Estimated by a model fitted to DFT

face-centered cubic Al(100)/tetragonal Ta2Ni(211) stack by ML-r2SCAN+rVV10 -> interface separation energy 4.32 J/m²